Surrogate-model predictions

Q: What does estimated HSE06 give for magnesium in place of one molybdenum atom paired with tungsten on the molybdenum site in 2H-MoS2 (remark: shallow levels aren't counted)?
A: The transition level above valence band (-2/-3) is 1.01 eV.

Task: estimate the surrogate HSE06 result for the B_Zr-N_i pair in Hf0.5Zr0.5O2 in hafnia's polar orthorhombic form, with Hf and Zr in alternate (001) planes (remark: shallow levels aren't counted).
Answer: transition level above valence band (-1/-2) 3.04 eV

Q: What does surrogate HSE06 give for Li on La's site next to Zr on La's site in hexagonal La2O3 (remark: shallow levels aren't counted)?
A: The +1/-1 thermodynamic level (from VBM) is 1.27 eV.

Q: What does ML-estimated HSE06 give for one B atom in place of a host Si atom with Y occupying one Si site as its nearest neighbour in α-quartz SiO2 (remark: shallow levels aren't counted)?
A: The transition level above valence band (+1/0) is 1.06 eV.

Q: What does estimated HSE06 give for the Ca_B-F_N pair in hexagonal BN (remark: shallow levels aren't counted)?
A: The ε(0/-1) referenced to the valence band edge is 4.17 eV.

Q: What does estimated HSE06 give for the nearest-neighbour pair of one Ni atom in place of a host C atom and the H interstitial in diamond (remark: shallow levels aren't counted)?
A: The energy of the 0/-1 transition above the valence band top is 2.51 eV.

Task: estimate the ML-estimated HSE06 result for a complex of substitutional Te on the O site and Ga occupying one O site at nearest-neighbour separation in tetragonal GeO2 (remark: shallow levels aren't counted).
Answer: energy of the +3/+1 transition above the valence band top 1.81 eV

Q: What does estimated HSE06 give for the Be_Zr-C_i complex in monoclinic ZrO2 (remark: shallow levels aren't counted)?
A: The thermodynamic 0/-1 level above the valence band is 3.62 eV.

Q: What does ML-predicted HSE06 give for a nearest-neighbor pair of a Co interstitial and As at a Si site in silicon (remark: shallow levels aren't counted)?
A: The ε(+1/0) − E_V is 0.85 eV.

Q: What does ML-predicted HSE06 give for the nearest-neighbour configuration of Ti at a site normally held by Ga and a single Cl interstitial in β-Ga2O3 (remark: shallow levels aren't counted)?
A: The transition level above valence band (+2/+1) is 2.28 eV.

Q: What does ML-estimated HSE06 give for the nearest-neighbour configuration of As substituting for O and the Mn-on-Si substitution in HfSiO4 (I41/amd) (remark: shallow levels aren't counted)?
A: The -3/-4 charge-state transition energy above the VBM is 6.9 eV.

Task: estimate the ML-estimated HSE06 result for substitutional Ti on the W sublattice beside C in place of one S atom in bulk 2H-WS2 (remark: shallow levels aren't counted).
Answer: -1/-2 charge-state transition energy above the VBM 0.9 eV

Q: What does ML-estimated HSE06 give for the nearest-neighbour configuration of the La_Hf substitutional defect and a single F atom replacing O in monoclinic HfO2 (P21/c) (remark: shallow levels aren't counted)?
A: The transition level above valence band (+2/+1) is 0.2 eV.

Task: estimate the ML-HSE06 result for the nearest-neighbour pair of C occupying one Ga site and the O interstitial in wurtzite GaN (remark: shallow levels aren't counted).
Answer: thermodynamic charge transition level (+1/-1) from the valence band 2.1 eV

Task: estimate the ML-estimated HSE06 result for the F_O-O_i pair in bixbyite In2O3 (remark: shallow levels aren't counted).
Answer: energy of the +2/+1 transition above the valence band top 0.48 eV

Task: estimate the estimated HSE06 result for As on the O site paired with a missing O atom in alpha-Al2O3 (R-3c) (remark: shallow levels aren't counted).
Answer: ε(0/-1) referenced to the valence band edge 4.85 eV

Task: estimate the ML-estimated HSE06 result for interstitial Mg neighboring vanadium in an interstitial position in periclase (MgO) (remark: shallow levels aren't counted).
Answer: transition level above valence band (+1/0) 5.91 eV

Q: What does estimated HSE06 give for a nearest-neighbor pair of Li on the Sc site and Ag in place of one Sc atom in bixbyite Sc2O3 (remark: shallow levels aren't counted)?
A: The ε(-1/-2) − E_V is 1.51 eV.

Q: What does surrogate HSE06 give for a nearest-neighbor pair of interstitial C and Na on the Ti site in anatase TiO2 (I41/amd) (remark: shallow levels aren't counted)?
A: The ε(-1/-2) referenced to the valence band edge is 3.63 eV.

Q: What does estimated HSE06 give for the nearest-neighbour configuration of an extra Fe atom between lattice sites and interstitial Fe in zinc-blende SiGe (an ordered alloy) (remark: shallow levels aren't counted)?
A: The E(+2/+1) − E_VBM is 0.26 eV.

Task: estimate the ML-predicted HSE06 result for a complex of substitutional lanthanum on the silicon sublattice and lanthanum in place of one silicon atom in β-Si3N4 (remark: shallow levels aren't counted).
Answer: location of ε(+1/0) above the valence band edge 0.74 eV

Task: estimate the ML-HSE06 result for an interstitial Fe atom paired with a single La atom replacing Zr at nearest-neighbour distance in zircon, ZrSiO4 (remark: shallow levels aren't counted).
Answer: transition level for +1/0 relative to the VBM 2.82 eV

Task: estimate the surrogate HSE06 result for a complex of boron in place of one silicon atom and a F_i interstitial in 4H-SiC (remark: shallow levels aren't counted).
Answer: position of the 0/-2 level above the VBM 2.16 eV

Q: What does ML-predicted HSE06 give for a nearest-neighbor pair of silicon substituting for tin and lanthanum substituting for tin in cassiterite (SnO2) (remark: shallow levels aren't counted)?
A: The transition level for +1/0 relative to the VBM is 0.59 eV.